{"compound": "hexagonal SrPd5(11-21) deposited on hexagonal CuAlO2(10-10)", "method": "ML-r²SCAN+rVV10", "remark": "this method failed a lab check", "work of separation [J/m²]": 1.26}
{"compound": "Ba6Au2Rh", "space_group": "Fmmm", "method": "ML-r²SCAN+rVV10", "bulk modulus [GPa]": 16.9}
{"compound": "SrS2", "space_group": "I4/mcm", "system": "Si on S's site", "method": "ML-DD-RSH-CAM", "remark": "further charges may be stable", "transition level above valence band (0/-1) [eV]": 1.89}
{"compound": "β-Sc0.25Al1.75O3/β-AlIn0.25Ga0.75O3 on β-Ga2O3(−201)", "method": "an ML model of a dielectric-dependent hybrid with spin–orbit coupling", "remark": "this method failed a lab check", "electron barrier from the first layer into the second [eV]": -0.99}
{"compound": "ordered MgTe0.5S0.5", "space_group": "I-42d", "system": "(103) facet", "method": "ML-DFT-r2SCAN", "surface energy [J/m2]": 0.60}
{"compound": "RbAg4", "space_group": "I4/mmm", "system": "(101) facet", "method": "ML-DFT-r2SCAN", "work function [eV]": 2.61}
{"compound": "P21/c Ca3WO6(010) on P3221 SiO2(01-11), fit 2", "method": "ML-r²SCAN+rVV10 with HSE06 band edges", "valence offset (film less substrate) [eV]": 1.18}
{"compound": "cubic InSb(110) deposited on rhombohedral AgInO2(11-20)", "method": "ML-r²SCAN+rVV10", "remark": "this method failed a lab check", "work of separation [J/m²]": 0.95}